# Machine-learning estimates for materials that may not exist

Calculations on a-Ge35Te65 (at.%) with an ML model of a learned potential yield a density (d) of 5.4 g cm⁻³.
Calculations on AlVGa7Sn7 intermetallic (Amm2) with ML-DFT-r2SCAN yield a modulus of rigidity of 24 GPa.
With ML-DFT-r2SCAN, we obtain for AuMg3Pt4 (Pmma) a plasma frequency of 5.6 eV.
With ML-DFT-r2SCAN, we obtain for ThTa2O7 (Pnna) an incompressibility of 179 GPa.
With ML-r2SCAN with hybrid band edges, we obtain for the monolayer MoS2/amorphous Zr0.8Ga0.2O1.9 interface (remark: a learned potential made the glass; this method failed a lab check) a CBO (barrier for electrons) of 1.8 eV.
Calculations on tetragonal BaHI(001) grown on orthorhombic Rb2S3(010) with ML-r2SCAN+rVV10 with HSE06 band edges yield a VBM of BaHI relative to Rb2S3 of -1.3 eV.
With ML-DFT-r2SCAN, we obtain for the (010) face of Rb4Zn4In3Hg9 intermetallic (Cmcm) a work function φ of 2.7 eV.
Calculations on ScGa3Si2CuTe2 (Pnma) with ML-r2SCAN+rVV10 yield an incompressibility of 61 GPa.